crystal	symmetry	case	method	formation energy before geometry optimization [eV]
Ni6Sm3F5	Pmmn, #59	neutral Ni-site vacancy (V_Ni), Ni-rich conditions	ML-r2SCAN meta-GGA	0.71
Zn3Ge4	C2/m, #12	neutral Ge-site vacancy (V_Ge), Ge-rich conditions	ML-r2SCAN meta-GGA	1.71
Ag2YGe2	I4/mmm, #139	neutral Ag-site vacancy (V_Ag), Ag-rich conditions	ML-r2SCAN meta-GGA	0.73
Cu3Nb3O	Fd-3m, #227	neutral Nb-site vacancy (V_Nb), Nb-rich conditions	ML-r2SCAN meta-GGA	2.40